The following values are all machine-learning estimates of the named functional's results, rather than calculations or measurements. Some random noise has been added.

The entry for diamond-cubic germanium (Fd-3m) containing the Nb_i defect attached to a vacant site bordered by three Bi in substitutional positions (remark: all defects neutral) records the estimated HSE06 stepwise interstitial binding energy as 1.4 eV.
The estimated HSE06 data give the binding energy (positive if they attract) (between neutral defects) for the Zrᵢ-Scᵢ complex in anatase TiO₂ as -0.68 eV.
Turning to a single Pd interstitial at the interface between Yb₃Si₅ and SiGe (001) (remark: an idealized interface), the estimated r2SCAN interfacial segregation energy (energy at the preferred interface site, taking the semiconductor interior as zero) amounts to -3.1 eV.
Checked the estimated r2SCAN segregation energy per dopant atom for the B interstitial sitting between the TiAl film and the Si (001) surface (remark: an idealized interface) and got about -3.8 eV.
